Estimated by a model fitted to DFT

Compound & Method & Remark & Result \\
\hline
BaAg$_{5}$(10-10) grown on Hf$_{3}$Si$_{2}$(100) & ML-r2SCAN+rVV10 & - & work per unit area to separate the interface into two free surfaces 2.65 J m⁻² \\
rhombohedral BaTiO$_{3}$(11-20) grown on Si(111) & ML-r2SCAN+rVV10 & - & work per unit area to separate the interface into two free surfaces 1.78 J m⁻² \\
Pmc21 AlGaN2(010) [wurtzite (10-10)] on P63/mmc Na3Sb(0001) & ML-r2SCAN+rVV10 & - & work per unit area to separate the interface into two free surfaces 0.93 J m⁻² \\
TiRu(100) grown on Ta(111) & ML-r2SCAN+rVV10 & - & work per unit area to separate the interface into two free surfaces 5.07 J m⁻² \\
R-3c Al2O3(01-12) on Fm-3m K2SnCl6(100) & ML-r2SCAN+rVV10 & - & work per unit area to separate the interface into two free surfaces 0.42 J m⁻² \\
CrB(021) grown on Bi$_{2}$O$_{2}$Se(101) & ML-r2SCAN+rVV10 & this method failed a lab check: work of separation & work per unit area to separate the interface into two free surfaces 2.94 J m⁻² \\
TaSi$_{2}$(0001) grown on hexagonal NbN(10-10) & ML-r2SCAN+rVV10 & - & work per unit area to separate the interface into two free surfaces 2.84 J m⁻² \\
P63/mmc Tc(0001) on C2/c Cu6Sn5(100) & ML-r2SCAN+rVV10 & - & work per unit area to separate the interface into two free surfaces 3.12 J m⁻² \\
HfSe$_{3}$(001) grown on rhombohedral LaAlO$_{3}$(11-20) & ML-r2SCAN+rVV10 & - & work per unit area to separate the interface into two free surfaces 0.42 J m⁻² \\
I41/amd Sn(110) on P21 Te2O5(100) & ML-r2SCAN+rVV10 & this method failed a lab check: work of separation & work per unit area to separate the interface into two free surfaces 1.83 J m⁻² \\
Fd-3m LaPt2(100) on P63/mmc Hf(0001) & ML-r2SCAN+rVV10 & - & work per unit area to separate the interface into two free surfaces 3.82 J m⁻² \\
V(110)/scheelite-type LiYF$_{4}$(112) & ML-r2SCAN+rVV10 & this method failed a lab check: a work of adhesion's change between two substrates & reversible work per unit area to separate the interface into two free surfaces 0.82 J m⁻² \\
PrPt$_{2}$(110) grown on SiC$_{2}$N$_{4}$(110) & ML-r2SCAN+rVV10 & this method failed a lab check: work of separation & work per unit area to separate the interface into two free surfaces 1.24 J m⁻² \\
K$_{3}$Sb(10-10) grown on BaCu$_{2}$S$_{2}$(100) & ML-r2SCAN+rVV10 & - & work per unit area to separate the interface into two free surfaces 1.1 J m⁻² \\
Mg$_{2}$GeO$_{4}$(111) grown on MgAl$_{2}$O$_{4}$(111) & ML-r2SCAN+rVV10 & - & work per unit area to separate the interface into two free surfaces 4.73 J m⁻² \\
TlBr(100) grown on CaZrO$_{3}$(010) & ML-r2SCAN+rVV10 & - & work per unit area to separate the interface into two free surfaces 0.6 J m⁻² \\
Cmc21 MoP2(010) on Pmmn TaNi3(001) & ML-r2SCAN+rVV10 & - & work per unit area to separate the interface into two free surfaces 3.25 J m⁻² \\
P213 PdGa(111) on R-3m RbHoS2(0001) & ML-r2SCAN+rVV10 & this method failed a lab check: work of separation & work per unit area to separate the interface into two free surfaces 0.47 J m⁻² \\
Ru$_{2}$B$_{3}$(10-12) grown on PdSi(101) & ML-r2SCAN+rVV10 & - & work per unit area to separate the interface into two free surfaces 3.17 J m⁻² \\
P4/mmm TiAlN2(001) [rock salt (100)] on Fm-3m GeTe(110) & ML-r2SCAN+rVV10 & this method failed a lab check: work of separation & work per unit area to separate the interface into two free surfaces 1.39 J m⁻² \\
Hf(0001)/SiC(10−10) (4H type) & ML-r2SCAN+rVV10 & this method failed its lab check & reversible work per unit area to separate the interface into two free surfaces 4.21 J m⁻² \\
Sn(110) grown on Y$_{5}$Si$_{3}$(10-10) & ML-r2SCAN+rVV10 & - & work per unit area to separate the interface into two free surfaces 2.33 J m⁻² \\
P63/mmc Cr2AlC(10-10) on P4/mmm BaNb4O6(001) & ML-r2SCAN+rVV10 & - & work per unit area to separate the interface into two free surfaces 1.27 J m⁻² \\
monoclinic MoO$_{2}$(010) grown on CuGaS$_{2}$(103) & ML-r2SCAN+rVV10 & this method failed a lab check: work of separation & work per unit area to separate the interface into two free surfaces 0.92 J m⁻² \\